About these data: all values are estimated by a machine-learned model of the named method and are neither calculated nor measured. Some random noise has been added.

Evaluating the segregation energy (energy change on moving the dopant from inside the semiconductor to its most stable interface site) for interstitial zirconium at the buried interface of Hf (hcp)-covered Si(110) (remark: an idealized interface) with ML-r2SCAN gives -2.57 eV.
The ML-r2SCAN prediction for the segregation energy (best interface site versus semiconductor bulk, negative values favour pile-up) of Mo on SiGe(110) with selenium occupying one Si site at the interface (remark: an idealized interface) is -2.9 eV.
ML-r2SCAN solute segregation energy (energy with the dopant at its preferred interface site less that with it in the semiconductor) for one zinc atom in place of a host Si atom at an interface site in the amorphous Al$_{2}$O$_{3}$/Si$_{3}$Ge(001) stack (remark: an idealized interface; a learned potential made the glass): about -0.2 eV.
Note on interstitial boron where Bi (arsenic type) meets SiGe(001) (remark: an idealized interface): interface segregation energy (referenced to the dopant inside the semiconductor, negative if the best interface site attracts it) with ML-r2SCAN is -2.6 eV.
With exchange and correlation described by ML-r2SCAN, the best-site segregation energy for an interface between V$_{3}$Ir and Si(001) containing the vanadium interstitial (remark: an idealized interface) is -2.3 eV.
This section concerns an interstitial platinum atom at the junction of Sr$_{5}$Ge$_{3}$ and SiGe(001) (remark: an idealized interface), whose bulk-to-interface segregation energy in ML-r2SCAN is about -2.5 eV.
In the case of manganese at an interstitial site at the interface between NbGe$_{2}$ (CrSi2 type) and Si(001) (remark: an idealized interface), the segregation energy per atom (most stable interface position minus a position inside the semiconductor) from ML-r2SCAN is -1.9 eV.
ML-r2SCAN dopant segregation energy (best interface site relative to the semiconductor interior, negative if the interface is preferred) for the Pt_i defect at the interface of Si(110) with an overlayer of Zr$_{5}$Ge$_{3}$ (remark: an idealized interface): -3.1 eV.
ML-r2SCAN best-site segregation energy (interface minus semiconductor interior) for tellurium on the Ge sublattice in the interfacial region of amorphous PrYO$_{3}$/Ge(001) (remark: an idealized interface; a learned potential made the glass): -3.02 eV.
The interface segregation energy obtained with ML-r2SCAN for one oxygen atom in an interstitial position at the interface that Si(001) forms with amorphous Nb$_{2}$O$_{5}$ (remark: an idealized interface; a learned potential made the glass) is about -1.2 eV.
For the solute segregation energy (energy with the dopant at its preferred interface site less that with it in the semiconductor) of the ruthenium interstitial at the boundary between Ge(001) and a film of amorphous Al$_{0.8}$Y$_{0.2}$O$_{1.5}$ (remark: an idealized interface; a learned potential made the glass), ML-r2SCAN yields -0.7 eV.
[ML-r2SCAN] The minimum segregation energy (interface minus semiconductor interior, at the most favourable site) for YRh$_{2}$ (relaxed from COD 1537870) on Si(001) with zinc on a host lattice site at the interface (remark: an idealized interface) is about -1.54 eV.
When lithium at an interstitial site at the Ge(110) face beneath a layer of Gd$_{3}$Si$_{5}$ (AlB2 type with ordered vacancies) (remark: an idealized interface) is treated with ML-r2SCAN, the best-site segregation energy (interface minus semiconductor interior) is -0.6 eV.
For a system consisting of the Hf$_{4}$CuSi$_{4}$/Si(001) interface with a single nitrogen atom replacing Si (remark: an idealized interface), the ML-r2SCAN solute segregation energy (energy with the dopant at its preferred interface site less that with it in the semiconductor) is -3.09 eV.
System: substitutional tin on the Si site at the interface between PtSn and Si(111) (remark: an idealized interface); functional: ML-r2SCAN; interface segregation energy (referenced to the dopant inside the semiconductor, negative if the best interface site attracts it): -0.37 eV.
With ML-r2SCAN, the interface segregation energy (lowest-energy interface site minus semiconductor bulk site) for the silver interstitial at the VPt$_{2}$ (relaxed from COD 1538092)/Si(110) interface (remark: an idealized interface) is -2.48 eV.
